HfZr2Ni6Au6 (Amm2) | ML-r2SCAN | intensity reflection coefficient at 650 nm: 57.2 %
ScTaCrO (P4/nmm) | ML-r2SCAN | intensity reflection coefficient at 650 nm: 50.6 %
MgPdNi2 (P4/mmm) | ML-r2SCAN | intensity reflection coefficient at 650 nm: 64.9 %
ordered LaAu2Sn0.5Si1.5 (P-3m1) | ML-r2SCAN | intensity reflection coefficient at 650 nm: 52.9 %
Er5Nb5As6 (Amm2) | ML-r2SCAN | intensity reflection coefficient at 650 nm: 48.6 %
NiMgGa4 (P4/mcc) | ML-r2SCAN | intensity reflection coefficient at 650 nm: 71.5 %
Mg3RhGa2 (Immm) | ML-r2SCAN | intensity reflection coefficient at 650 nm: 62.5 %
La7SbS5 (Cmcm) | ML-r²SCAN+rVV10 | intensity reflection coefficient at 650 nm: 47.8 %
ScTaGa4Co2Ru2C2 (Pmc21) | ML-r2SCAN | intensity reflection coefficient at 650 nm: 51.6 %
Sc4HfZn5 (P4/mmm) | ML-r2SCAN | intensity reflection coefficient at 650 nm: 51.4 %
La2Zn6In4BiN3 (I4/mmm) | ML-r2SCAN | intensity reflection coefficient at 650 nm: 54.0 %
La4IrZn12 (Im-3m) | ML-r2SCAN | intensity reflection coefficient at 650 nm: 61.6 %
CaY4Pd5 (P4/mmm) | ML-r2SCAN | intensity reflection coefficient at 650 nm: 64.4 %
CsPb2F6 (Fd-3m) | ML-r²SCAN+U | intensity reflection coefficient at 650 nm: 5.0 %
Zr6TaAu15F3 (Immm) | ML-r2SCAN | intensity reflection coefficient at 650 nm: 52.7 %
ZrAlHf4 (Immm) | ML-r2SCAN | intensity reflection coefficient at 650 nm: 57.0 %